Surrogate-model predictions

| Formula | Method | Remark | Work of separation [J/m²] |
|---|---|---|---|
| palmierite-type Ba₃V₂O₈ (01-15)/chalcopyrite CuAlTe₂ (103) stack | ML-predicted r2SCAN+rVV10 | - | 0.89 |
| P63/mmc La(0001) on P6/mmm LaZn5(0001) | ML-predicted r2SCAN+rVV10 | - | 2.59 |
| tetragonal Ta₂Ni (110)/monoclinic CuAl (10-1) stack | ML-predicted r2SCAN+rVV10 | - | 4.76 |
| hexagonal ScB₂ (11-20)/cubic C (111) stack | ML-predicted r2SCAN+rVV10 | this method failed a lab check: work of separation | 5.14 |
| trigonal Ti₂O (0001)/monoclinic YTaO₄ (001) stack | ML-predicted r2SCAN+rVV10 | this method failed a lab check: work of separation | 2.86 |
| P4/mmm TiAl(001) on I4/mcm CuAl2(211) | ML-predicted r2SCAN+rVV10 | - | 4.21 |
| face-centered cubic Ag (100)/face-centered cubic Ni (100) stack | ML-predicted r2SCAN+rVV10 | - | 2.92 |
| I4/m Ti5Se4(110) on P21/m TiS3(001) | ML-predicted r2SCAN+rVV10 | this method failed a lab check: work of separation | 1.05 |
| tetragonal LuVO₄ (110)/rhombohedral Ga₂O₃ (10-11) stack | ML-predicted r2SCAN+rVV10 | - | 1.11 |
| tetragonal TaAs (103)/orthorhombic Ba₂ZnBi₂ (110) stack | ML-predicted r2SCAN+rVV10 | this method failed a lab check: work of separation | 1 |
| orthorhombic SrCO₃ (001)/rhombohedral CaCO₃ (10-11) stack | ML-predicted r2SCAN+rVV10 | - | 0.95 |
| α2-Ti₃Al (10-10)/hexagonal V₂AlC (0001) stack | ML-predicted r2SCAN+rVV10 | - | 4.61 |
| Zr(0001) on Mo2C(111) (ζ-Fe2N structure) | ML-predicted r2SCAN+rVV10 | this method has passed no lab check, and failed one on pairs that react | 4.33 |
| R-3m KErS2(10-11) on Fm-3m BaO(100) | ML-predicted r2SCAN+rVV10 | - | 0.4 |
| cubic NaF (100)/chalcopyrite MgGeAs₂ (110) stack | ML-predicted r2SCAN+rVV10 | - | 0.29 |
| cubic LaMg₂ (111)/hexagonal TiB₂ (0001) stack | ML-predicted r2SCAN+rVV10 | - | 4.35 |